Er2Ni2Sn (No. 65) was studied in ML-r²SCAN, where its volume equals 19.7 Å³ per atom.